ML-r2SCAN gives a (1 0 -3) slab of PbHo2Te4 (space group No. 10) (remark: 4f levels left out) an ionization energy of 5.23 eV.

ML-r²SCAN+rVV10 predicts that a (0 1 1) slab of (BrO2)NbF6 (space group No. 65) has a surface energy of 0.17 J/m2.

ML-r2SCAN predicts that an isolated Ba solute atom in Ga (space group No. 229) has a heat of solution from its element of 1.18 eV.

ML-r²SCAN+rVV10 gives the YAlO3(001)–Cu3Au(111) interface (remark: this method failed a lab check) a work of separation of 1.16 J/m².

ML-r²SCAN+rVV10 gives Cs2K2Ca3Y3Sc3Te14 (space group No. 15) (at T = 300 K) an isotopically pure lattice thermal conductivity of 1.15 W/(m K).

ML-r²SCAN+rVV10 gives a (0 0 1) slab of CoVO4 (space group No. 88) an ionization energy of 7.74 eV.

ML-r²SCAN+rVV10 predicts that a (1 3 2) slab of Cd2InAsSe2 (space group No. 31) has a surface energy of 0.51 J/m2.

ML-HSE06 + spin-orbit coupling predicts that Cd0.875Mg0.125Se/Cd0.125Mg0.875S0.4375Te0.5625 on InP(001) (remark: this method failed a lab check) has an electron barrier from the first layer into the second of 1.23 eV.

ML-DD-RSH-CAM gives Cl on the O site (Cl_O) in PtOF2 (space group No. 29) (remark: further charges may be stable) a transition level above valence band (+1/0) of 2.03 eV.

ML-r²SCAN+rVV10 gives the tetragonal Hf3Ge(100)/fcc Au(111) interface, fit 4 (remark: this method failed a lab check) a work of separation of 3.60 J/m².

ML-r2SCAN gives NaMgScWO6 (space group No. 4) a predicted band gap of 3.86 eV.

ML-r²SCAN+rVV10 with HSE06 band edges gives tetragonal CuInS2(110) on top of rhombohedral Ba3As2O8(0001), fit 4 a valence offset (film less substrate) of 2.36 eV.